Ba3SiF3 [R-3]; ML-r2SCAN+rVV10; CBM effective mass: 1.24 m_e
LiVRuGe [F-43m]; ML-r²SCAN; CBM effective mass: 0.48 m_e
Ti(HAsO4)2·H2O [P21/c]; ML-r2SCAN+rVV10; CBM effective mass: 6.1 m_e
RbAlP2Se7 [P4/mmm]; ML-r2SCAN+rVV10; CBM effective mass: 0.76 m_e
(NH4)2TiCl6 [Fm-3m]; ML-r2SCAN+rVV10; CBM effective mass: 4.6 m_e
BiGaTeO6 [P-31c]; ML-r²SCAN; CBM effective mass: 0.51 m_e
Sr2Sn(OH)8 [P2_1/c]; ML-r2SCAN+rVV10; CBM effective mass: 0.47 m_e
Tm2LuMn3Ge6O21 [Cmme]; ML-r2SCAN+U; CBM effective mass: 9.1 m_e
Sr3Lu2Bi3O11 [P-1]; ML-r²SCAN; CBM effective mass: 1.51 m_e
Mn15LuO32 [C2/m]; ML-r2SCAN+U; CBM effective mass: 4.1 m_e
Nb2Mo2Cl7 [C2/m]; ML-r2SCAN+U; CBM effective mass: 4.5 m_e
Cs4WS5 [P21]; ML-r2SCAN+rVV10; CBM effective mass: 2.76 m_e
C12H12HgI2N2 [P-1]; ML-r2SCAN+rVV10; CBM effective mass: 3.8 m_e
CsNa2SbOsS6 [P2_1/c]; ML-r2SCAN+rVV10; CBM effective mass: 7.3 m_e
Ac2InBiTe2O12 [P2_12_12_1]; ML-r²SCAN; CBM effective mass: 0.93 m_e
Tl9V3Cd2Se14 [P-1]; ML-r2SCAN+rVV10; CBM effective mass: 4.7 m_e